ML-r2SCAN+rVV10 gives a (10-10)-oriented hexagonal LaBe2 surface (space group P6_3/mmc, hexagonal) an E_vac − EF of 2.58 eV.
ML-DFT-r2SCAN predicts that non-crystalline SiO2-MgO-TiO2 (molar ratio 75:21:4) (remark: a learned potential made the glass) has a predicted band gap including tail states of 3.39 eV.
ML-DFT-r2SCAN gives V4C3 (space group I4/mmm) a bulk modulus K of 264 GPa.
ML-DFT-HSE06 gives orthorhombic Cs2WF8 (space group Ibam, orthorhombic) a predicted Eg of 5.11 eV.
ML-DFT-r2SCAN predicts that a (010)-oriented orthorhombic Mn2PdIrO8 surface (space group Cmm2, orthorhombic) has a surface energy per unit area of 1.07 J m⁻².
ML-DFT-r2SCAN gives Ra2Ba5Sn3N2 (space group Cmmm) a modulus of rigidity (G) of 19.9 GPa.
ML-DFT-r2SCAN gives trigonal ErZn4InPt3 (space group P-3m1, trigonal) a bulk modulus K of 126 GPa.
ML-r2SCAN+rVV10 predicts that orthorhombic In3PS3 (space group Pmn2_1, orthorhombic) has an effective hole mass of 1.27 m₀.
ML-G0W0 with spin-orbit coupling predicts that Zn2Al2O5 (space group P1) has a predicted Eg of 5.35 eV.
ML-r2SCAN+rVV10 predicts that a (010)-oriented orthorhombic AsNF2 surface (space group Cmc2_1, orthorhombic) (from the bulk band edges) has an E_vac − E_VBM of 8.25 eV.
ML-r2SCAN+rVV10 with HSE06 band edges predicts that a VH2 (111)/Cu2ZnSiS4 (010) Schottky contact (remark: this method failed a lab check) has an n-type Schottky barrier of 1.33 eV.
ML-r2SCAN with HSE06 band edges gives a WNi4/diamond (111) Schottky junction (remark: this method failed a lab check) an n-type Schottky barrier of 4.37 eV.